Estimates, from a fitted model

Columns: ML-estimated formation enthalpy [eV/atom]; ML-estimated volume modulus [gigapascals]; ML-estimated thermal conductivity [W/(m K)]; ML-estimated modulus of elasticity [GPa]; ML-estimated volume per atom [Å³]
LaMn0.59Ga0.41O3 -3.02 160 2.89 168 12.0
Cd3K4Te5S4 -0.80 23.4 0.75 31.5 31
HfAl1.88Zn1.12 -0.43 109 58 187 16.7
MgLi2SrN2 -0.72 77 3.46 133 13.2
ZnIn2O4 -1.89 168 12.4 168 12.6
GeTe9 -0.04 26.1 0.72 36.7 32
Er2BaY2SiO9 -3.75 139 1.68 172 14.1
EuYO3 -3.73 146 4.54 178 14.5
Zn3Rb2S4 (No. 69) -1.19 33.3 1.42 47.8 24
Tm3SmS6 -2.34 78 1.56 93 23
Ni7Sm2B3 -0.49 161 21.5 199 12.2
Fe2SeO6 -1.28 122 7.5 147 11.5
PbV5 (No. 65) 0.01 148 4.79 176 14.9
K9Sb4 -0.54 16.0 0.96 19.2 40
Pr3Ni2 -0.27 44.5 3.26 36.2 25
NiCa -0.10 49.3 47.3 56 22
Rh6NbSi3 -0.80 231 5.2 236 13.6
CaH4O2F2 -2.07 38.2 2.11 46.3 9.3
VH (No. 131) -0.19 163 44.3 200 8.0
Hf2K6Se7 -1.51 18.4 1.10 21.7 33
Mn2CrGePbO8 -1.92 95 2.03 123 12.0
Lu2Te3 (No. 70) -1.48 38.5 1.82 58 33
LaLiO2 -3.13 101 2.91 132 13.4
CeNaAg2I6 -1.11 16.1 0.396 18.0 37